compound  space group  theory  real part of the complex refractive index at 589 nm
K3Na2Al2AgO6  P-1  ML-r²SCAN+U shifted to the HSE06 gap  1.70
Rb6H4Te  Cmcm  ML-r²SCAN+rVV10 shifted to the HSE06 gap  1.84
FrGa3CuO6  P-1  ML-r²SCAN+U shifted to the HSE06 gap  1.79
Ba3Ga2(HPO3)6  R-3  ML-r²SCAN shifted to the HSE06 gap  1.68
Ba3Co2(HPO3)6  R-3  ML-r²SCAN shifted to the HSE06 gap  1.66
TlCaAsCl6  P312  ML-r²SCAN+rVV10 shifted to the HSE06 gap  2.05
Ce6UO15  P3m1  ML-r²SCAN shifted to the HSE06 gap  2.57
KTlMgF4  I4mm  ML-r²SCAN shifted to the HSE06 gap  1.69
As13H8AgF3N4O3S2  P-1  ML-r²SCAN+rVV10 shifted to the HSE06 gap  2.42
barium hexafluorophosphate  Pc  ML-r²SCAN+rVV10 shifted to the HSE06 gap  1.40
SrMn(SO4)2  P321  ML-r²SCAN+U shifted to the HSE06 gap  1.64
copper(II) niobate  Imm2  ML-r²SCAN shifted to the HSE06 gap  2.28
Hf2Ti2Si2O11  I41/amd  ML-r²SCAN shifted to the HSE06 gap  1.98
La3NbO4S3  Pna21  ML-r²SCAN shifted to the HSE06 gap  2.47
GaCl2F  Pnna  ML-r²SCAN+rVV10 shifted to the HSE06 gap  1.66
VGaO4  P3121  ML-r²SCAN shifted to the HSE06 gap  1.85
potassium yttrium carbonate  C2/c  ML-r²SCAN+U shifted to the HSE06 gap  1.64
Mn2Si2O7  Cmcm  ML-r²SCAN+U shifted to the HSE06 gap  1.87
LiGa(SeO4)2  C2/m  ML-r²SCAN shifted to the HSE06 gap  1.79
Sr3Li6Gd3V6Pb3O28  P-4  ML-r²SCAN shifted to the HSE06 gap  2.17
Cs2Hg3Br8  Cm  ML-r²SCAN+rVV10 shifted to the HSE06 gap  2.00
Cu2O(PO4)  Pnnm  ML-r²SCAN shifted to the HSE06 gap  2.50
Sm3Y5O12  P1  ML-r²SCAN shifted to the HSE06 gap  1.94
BaFeTi(PO4)3  R3c  ML-r²SCAN+U shifted to the HSE06 gap  1.83